Estimates for ideal, clean interfaces

Ca(111)/Ta-terminated Ta₂AlC(0001) / ML-predicted r²SCAN+rVV10 (remark: this method has passed no lab check, and failed one on pairs that react) / work of interfacial separation per unit area: 2.3 J/m²
film of ZrS(001) on tetragonal HfO₂(001) / ML-predicted r²SCAN+rVV10 (remark: this method failed a lab check: work of separation) / interface separation energy: 1.8 J/m²
Im-3m V(100) on Fd-3m C(100) / ML-predicted r²SCAN+rVV10 (remark: this method failed a lab check: work of separation) / interface separation energy: 5.1 J/m²
film of SrCaSn(100) on Li₂ZrF₆(101̄0) / ML-predicted r²SCAN+rVV10 / interface separation energy: 0.5 J/m²
film of VNi₃(112) on Zr₂InN(0001) / ML-predicted r²SCAN+rVV10 / interface separation energy: 4.8 J/m²
P63/mmc Ti3Al(0001) on Fm-3m Co(100) / ML-predicted r²SCAN+rVV10 / interface separation energy: 5.2 J/m²
I4/mmm Sr4As2O(110) on P-6m2 InSe(0001) / ML-predicted r²SCAN+rVV10 / interface separation energy: 0.4 J/m²
film of Re(0001) on TaSi₂(0001) / ML-predicted r²SCAN+rVV10 / interface separation energy: 5.7 J/m²
film of V(110) on Ti₂N(110) / ML-predicted r²SCAN+rVV10 / interface separation energy: 3.9 J/m²
Sb(0001) on AlF3(11−20) (rhombohedral trifluoride structure) / ML-predicted r²SCAN+rVV10 (remark: this method failed a lab check: a work of adhesion's change between two substrates) / work of interfacial separation per unit area: 0.2 J/m²
Fm-3m NdTe(100) on P42/n Nb3Si(100) / ML-predicted r²SCAN+rVV10 / interface separation energy: 2 J/m²
C2/m TaTe2(20-1) on P42/nmc ZrO2(101) / ML-predicted r²SCAN+rVV10 (remark: this method failed a lab check: work of separation) / interface separation energy: 0.5 J/m²